Q: What does ML-HSE06 + SOC give for an Al₀.₁₈₇₅Ga₀.₈₁₂₅N/In₀.₀₆₂₅Al₀.₈₁₂₅Ga₀.₁₂₅N heterostructure (substrate: Al₀.₄₃₇₅Ga₀.₅₆₂₅N(0001)) (remark: this method failed a lab check)?
A: The CBO (In₀.₀₆₂₅Al₀.₈₁₂₅Ga₀.₁₂₅N − Al₀.₁₈₇₅Ga₀.₈₁₂₅N) is 0.58 eV.

Q: What does ML-r2SCAN meta-GGA give for the (10-10) facet of MnWC₂ in P6₃/mmc?
A: The vacuum work function is 4.83 eV.

Task: estimate the ML-r2SCAN+rVV10 result for an Au (001) coating on Mo-terminated Mo₂B (001) (CuAl2 structure) (remark: this method failed a lab check).
Answer: interfacial cleavage energy 3.93 J m⁻²

Task: estimate the ML-HSE06 hybrid DFT result for Ca2BiFeO6 in I4/m.
Answer: electronic dielectric constant 4.95

Q: What does ML-r2SCAN with HSE06 band edges give for a sodium-on-titanium substitution (NaTi) in fresnoite (Ba₂TiSi₂O₈) (remark: further charges may be stable)?
A: The (-1/0) CTL above the VBM is 2.15 eV.

Q: What does ML-r2SCAN+rVV10 with HSE06 band edges give for orthorhombic BaBr₂ (001) deposited on cubic Rb₂O (110)?
A: The VBO (BaBr₂ − Rb₂O) is -2.55 eV.

Q: What does ML-r2SCAN+U, with HSE06's ε∞ give for MgFeVMo₃O₁₄ in P2₁?
A: The static k value is 9.2.

Q: What does ML-HSE06 on a learned potential's paths give for interstitial lithium (Liᵢ) diffusion in KLiMo₃O₁₀ in Pnma (ion charge: 1, path: the easiest)?
A: The migration energy is 0.51 eV.

Task: estimate the ML-r2SCAN with HSE06 band edges result for an indium-on-gallium substitution (InGa) in HgGaAsSe in R3m (remark: further charges may be stable).
Answer: (-1/0) CTL above the VBM 0.88 eV

Q: What does ML-r2SCAN meta-GGA give for Al₃ZnIrSe₇ in R3m?
A: The average LTC at 300 K excluding isotope scattering, from r2SCAN Boltzmann transport calculations is 7.2 W/(m·K).

Q: What does ML-HSE06 on a learned potential's paths give for gadolinium vacancy hopping in GdSnO₃ in Pnma (ion charge: 3, path: the easiest)?
A: The migration energy is 2.88 eV.

Task: estimate the ML-r2SCAN with HSE06 band edges result for the 4H-SiC (000-1)–CaBi₂ interface (remark: this method failed a lab check).
Answer: φBn 2.29 eV

Q: What does ML-r2SCAN meta-GGA give for a-HfSiO₄ covered by Zr₃Ir (remark: a learned potential made the glass; this method failed a lab check)?
A: The effective work function is 3.89 eV.

Task: estimate the ML-r2SCAN+rVV10 result for AmSc2NbO6 in P-1.
Answer: shear modulus μ 67 GPa

Task: estimate the ML-r2SCAN meta-GGA result for the (010) facet of Ba₃RuGe₃ in Cmcm.
Answer: E_surf 0.34 J m⁻²

Q: What does ML-r2SCAN+rVV10 give for 1L-arsenene/Ag (111)?
A: The ideal work of separation (unrelaxed) is 0.83 J m⁻².